In contrast, NaSbCl0.2F5.8 has an ML-estimated coefficient of linear thermal expansion of 24 ×10⁻⁶ K⁻¹.
In contrast, NaBiF4 has an ML-estimated static dielectric constant of 13.
In contrast, P6/mmm SmGa3Pt2 has an ML-estimated lattice constant c of 4.425 Å.
In contrast, ErFe2BiO6 has an ML-estimated fundamental gap of 1.5 electron volts.
In contrast, Bi3.88V0.12BrCl3O4 (space group P4/nmm) has an ML-estimated fundamental gap of 2.5 electron volts.
In contrast, Rb6Au4O25 has an ML-estimated fundamental gap of 2.5 electron volts.
In contrast, HTaO3 has an ML-estimated electron effective mass of 0.75 m₀.
In contrast, K2PrTe2Cl7 has an ML-estimated elastic constant C44 of 4.57 GPa.
In contrast, MnCu has an ML-estimated Young's modulus of 130 GPa.
In contrast, TiSi3SnH3 has an ML-estimated volume per atom of 12.9 Å³ per atom.
In contrast, PrFe2Co4Ge6 has an ML-estimated elastic constant C44 of 96 GPa.
In contrast, Cu2S4Si0.76Sn0.24Zn (space group I-4) has an ML-estimated fundamental gap of 2.6 electron volts.